crystal; symmetry; theory; remark; result
monoclinic (H3O)In(H5O2)F5·2H2O; Pc, No. 7; ML-HSE; -; estimated band gap 7.10 eV
rhombohedral Al2Sc5; R-3m, No. 166; ML-GGA-PBEsol; -; formation energy -0.26 eV per atom
orthorhombic Ba3Ca2Pd3; Cmcm, No. 63; ML-r²SCAN; -; formation energy -0.48 eV per atom
In0.1875Al0.4375Ga0.375As/In0.125Al0.1875Ga0.6875As0.8125P0.1875 on InSb(001); -; ML-HSE06 + SOC; this method failed a lab check; hole barrier from the first layer into the second -0.11 eV
tetragonal Ba2Co3Ir5Sc8; I4/mmm, No. 139; ML-r²SCAN; -; plasma frequency 2.44 eV
hexagonal La6PdZn2(20-21) surface; P-62m, No. 189; ML-r²SCAN; -; surface energy 0.84 J/m²
Fe3Pt on InAlAs2(001); -; ML-r²SCAN with HSE06 band edges; this method failed a lab check; electron barrier 0.60 eV
monoclinic nickel pyrovanadate; C2/m, No. 12; ML-r²SCAN+U; -; mean electron effective mass 3.1 electron masses